Predictions of a model fitted to DFT for real and hypothetical materials

ML-r2SCAN+rVV10 predicts that TbH$_{2}$Br in No. 166 (T = 300 K) has a lattice thermal conductivity κ$_{l}$ in the absence of isotopic disorder of 9.0 W/(m·K).
an ML model of a learned potential predicts that amorphous Ge–Sb–Te (8 at.% Ge, 28 at.% Sb and 64 at.% Te) has a ρ$_{mass}$ of 5.92 g/cm³.